Machine-learning estimates for real and hypothetical materials (not simulated directly):

ML-r²SCAN run on largely disordered CaMo on amorphous HfO2 with 4.5 O/nm² between them (remark: a learned potential made the glass; this method failed a lab check) finished: WF_eff = 3.37 eV
ML-r²SCAN run on AgV12K3Te2Se6O48 (Cm) (remark: without LO-TO splitting) finished: highest Γ-point phonon frequency = 1021 cm^-1
ML-r²SCAN run on Sc2AsC (P63/mmc) finished: plasma frequency ω_p = 4.48 eV
ML-r²SCAN run on Pd31La16B32C16Si (I-42m) finished: estimated electronic band gap = 0.00 eV
ML-r²SCAN run on LaSi on In2AsP(110) finished: interfacial energy γ = -0.78 J/m^2
ML-r²SCAN with HSE06 band edges run on NbTe2/AlAs (110) (remark: this method failed a lab check) finished: n-type barrier height = 0.96 eV
ML-r²SCAN run on Cd2Rb4KCl4F7 (R-3m) finished: electron effective mass m* = 3.1 m0
ML-r²SCAN+rVV10 with HSE06 band edges run on K (110) bonded to LaGaO3 (100) finished: n-type barrier height = 1.19 eV
ML-HSE run on CaPTe3 (R-3) finished: estimated electronic band gap = 1.97 eV
ML-HSE06 + spin-orbit coupling run on InAs0.125P0.875/In0.3125Al0.6875As0.875P0.125 heterojunction grown on InP(110) (remark: this method failed a lab check) finished: VBO (first layer relative to the second layer) = -0.05 eV
ML-HSE run on amorphous As45Ga9Se29Te17 (remark: a learned potential made the glass) finished: estimated electronic band gap ignoring tail states = 1.71 eV
ML-r²SCAN run on Cr5Nb3Ta2Se20S5 (Cmm2) (remark: without LO-TO splitting) finished: highest Γ-point phonon frequency = 401 cm^-1
ML-r²SCAN run on CuTa8Hf2C9N2 (R-3m), neutral missing N atom (v_N), N-rich finished: E_form = 1.66 eV
ML-r²SCAN with HSE06 band edges run on holmium oxide bromide (HoOBr) (P4/nmm), missing O atom (v_O), defect formation energy minimized over growth conditions (remark: further charges may be stable) finished: midgap formation energy = -0.76 eV
ML-r²SCAN run on amorphous SiO2 with a HfPb overlayer (remark: a learned potential made the glass) finished: unrelaxed work of adhesion = 0.21 J/m^2
ML-r²SCAN run on elemental chromium (Cr) (Im-3m), molybdenum dissolved at low concentration finished: enthalpy of solution from the pure element = 0.59 eV
ML-r²SCAN+rVV10 with HSE06 band edges run on cubic BaSe (100) on cubic SrTiO3 (100) finished: VBO (film relative to the substrate) = 1.95 eV
ML-r²SCAN with HSE06 band edges run on RaAu2SnS4 (Pban), Ra on Sn's site, in the growth that favours it most (remark: further charges may be stable) finished: midgap formation energy = 2.75 eV
ML-HSE06 + spin-orbit coupling run on In0.0625Al0.625Ga0.3125N/In0.25Al0.75N on GaN(0001) (remark: this method failed a lab check) finished: VBO (first layer relative to the second layer) = -0.19 eV
ML-r²SCAN+rVV10 run on cubic BaSe (100) with a trigonal SiTe2 (10-10) overlayer (remark: this method failed a lab check) finished: interface separation energy = 0.29 J/m^2
ML-r²SCAN run on Ga3Co (Cmce), (001) surface plane finished: surface formation energy = 1.26 J/m^2
ML-r²SCAN+rVV10 run on RhAlCO5 (I422) (remark: without LO-TO splitting) finished: highest Γ-point phonon frequency = 1436 cm^-1
an ML model of a dielectric-dependent hybrid + spin-orbit coupling run on β-Al0.5In0.5GaO3/β-AlIn0.5Ga0.5O3 heterojunction grown on β-Al0.5Ga1.5O3(−201) (remark: this method failed a lab check) finished: CBO (second layer relative to the first layer) = 0.19 eV
ML-r²SCAN+rVV10 with HSE06 band edges run on orthorhombic TiSi (001)/trigonal CaCd2P2 (10-11) stack, coincidence cell 3 (remark: this method failed a lab check) finished: n-type barrier height = 0.74 eV